Machine-learning estimates, not calculations

compound, functional, remark, result
Fm-3m ErSb(100) on Pm-3m Ni3Si(100), ML-predicted r2SCAN+rVV10, -, work per unit area to separate the interface into two free surfaces 2.79 J/m^2
Pt(111) (Fm-3m) deposited on NbSi2(10-10) (P6222), ML-predicted r2SCAN+rVV10, -, work per unit area to separate the interface into two free surfaces 4.9 J/m^2
Pd3B(010) (Pnma) deposited on MgPdF6(01-12) (R-3), ML-predicted r2SCAN+rVV10, this method failed a lab check: work of separation, work per unit area to separate the interface into two free surfaces 1.62 J/m^2
Hf(10-10) (P63/mmc) deposited on RhSi(100) (P213), ML-predicted r2SCAN+rVV10, -, work per unit area to separate the interface into two free surfaces 3.97 J/m^2
LaMg3(110) (Fm-3m) deposited on TiRe(110) (Pm-3m), ML-predicted r2SCAN+rVV10, -, work per unit area to separate the interface into two free surfaces 2.98 J/m^2
Ba2ZnBi2(010) (Ibam) deposited on Ag2BaSnS4(001) (I222), ML-predicted r2SCAN+rVV10, -, work per unit area to separate the interface into two free surfaces 0.71 J/m^2
In(110) (I4/mmm) deposited on HfTe5(010) (Cmcm), ML-predicted r2SCAN+rVV10, -, work per unit area to separate the interface into two free surfaces 0.38 J/m^2
Ru(10-11) (P63/mmc) deposited on Nb2AlC(0001) (P63/mmc), ML-predicted r2SCAN+rVV10, -, work per unit area to separate the interface into two free surfaces 5.93 J/m^2
WSi2(001) (I4/mmm) deposited on Ti4O5(001) (I4/m), ML-predicted r2SCAN+rVV10, -, work per unit area to separate the interface into two free surfaces 2.41 J/m^2
Ibam Ba2ZnBi2(010) on P21/c TaON(100), ML-predicted r2SCAN+rVV10, -, work per unit area to separate the interface into two free surfaces 1.07 J/m^2
Ta2C(10-10) (P-3m1) deposited on V2AlC(0001) (P63/mmc), ML-predicted r2SCAN+rVV10, -, work per unit area to separate the interface into two free surfaces 6.23 J/m^2
Pnma P2O5(100) on Ia-3 AgSbF6(110), ML-predicted r2SCAN+rVV10, -, work per unit area to separate the interface into two free surfaces 0.32 J/m^2
Fd-3m Fe3O4(100) on Fm-3m VN(100), ML-predicted r2SCAN+rVV10, -, work per unit area to separate the interface into two free surfaces 2.88 J/m^2
RuB2(110) (Pmmn) deposited on SrSn(111) (Cmcm), ML-predicted r2SCAN+rVV10, -, work per unit area to separate the interface into two free surfaces 1.95 J/m^2
Pb(111) (Fm-3m) deposited on MgV2O6(001) (C2/m), ML-predicted r2SCAN+rVV10, this method failed a lab check: work of separation, work per unit area to separate the interface into two free surfaces 0.4 J/m^2
WSi2(001) (I4/mmm) deposited on SrSn(001) (Cmcm), ML-predicted r2SCAN+rVV10, -, work per unit area to separate the interface into two free surfaces 1.59 J/m^2
La(111) on MgF2(101) (rutile structure), ML-predicted r2SCAN+rVV10, this method failed a lab check: a work of adhesion's change between two substrates, reversible work per unit area to separate the interface into two free surfaces 0.73 J/m^2
Yb(100) (Fm-3m) deposited on Sr4As2O(001) (I4/mmm), ML-predicted r2SCAN+rVV10, this method failed a lab check: work of separation, work per unit area to separate the interface into two free surfaces 0.74 J/m^2
Fe(100) (Im-3m) deposited on RuAl(110) (Pm-3m), ML-predicted r2SCAN+rVV10, -, work per unit area to separate the interface into two free surfaces 3.92 J/m^2
Li(100) (Im-3m) deposited on CsAu(110) (Pm-3m), ML-predicted r2SCAN+rVV10, this method failed a lab check: work of separation, work per unit area to separate the interface into two free surfaces 0.8 J/m^2
Im-3m Mo(110) on I222 Ag2BaSnS4(001), ML-predicted r2SCAN+rVV10, this method failed a lab check: work of separation, work per unit area to separate the interface into two free surfaces 2.54 J/m^2
P6/mmm CoSn(20-21) on P-3m1 MgCl2(0001), ML-predicted r2SCAN+rVV10, this method failed a lab check: work of separation, work per unit area to separate the interface into two free surfaces 0.22 J/m^2
CoSi(110) (P213) deposited on AcH2(110) (Fm-3m), ML-predicted r2SCAN+rVV10, -, work per unit area to separate the interface into two free surfaces 1.98 J/m^2
Ti5Si4(001) (P41212) deposited on Nb3Si2(100) (P4/mbm), ML-predicted r2SCAN+rVV10, -, work per unit area to separate the interface into two free surfaces 4.62 J/m^2
Sc(0001) bonded to LaScO3(100) (orthorhombic perovskite type), ML-predicted r2SCAN+rVV10, this method failed a lab check: a work of adhesion's change between two substrates, reversible work per unit area to separate the interface into two free surfaces 2.18 J/m^2
Sr(111) bonded to NiGe(111) (MnP type), ML-predicted r2SCAN+rVV10, "this method has passed no lab check, and failed one on pairs that react", reversible work per unit area to separate the interface into two free surfaces 1.92 J/m^2
LiGa(110) (Fd-3m) deposited on B6P(10-11) (R-3m), ML-predicted r2SCAN+rVV10, this method failed a lab check: work of separation, work per unit area to separate the interface into two free surfaces 2.66 J/m^2
CuAu(101) on AlN(11−20) (wurtzite structure), ML-predicted r2SCAN+rVV10, this method failed its lab check, reversible work per unit area to separate the interface into two free surfaces 1.75 J/m^2
P63/mmc Hf(0001) on Fm-3m AgBr(111), ML-predicted r2SCAN+rVV10, this method failed a lab check: work of separation, work per unit area to separate the interface into two free surfaces 2.17 J/m^2
CuZn(110) bonded to SrO-terminated SrTiO3(001) (cubic perovskite type), ML-predicted r2SCAN+rVV10, this method failed a lab check: a work of adhesion's change between two substrates, reversible work per unit area to separate the interface into two free surfaces 0.82 J/m^2
BiSe2(100) (C2/m) deposited on SnF4(001) (I4/mmm), ML-predicted r2SCAN+rVV10, -, work per unit area to separate the interface into two free surfaces 0.23 J/m^2
Ti2GaN(10-10) (P63/mmc) deposited on Pt2Si(112) (I4/mmm), ML-predicted r2SCAN+rVV10, -, work per unit area to separate the interface into two free surfaces 2.11 J/m^2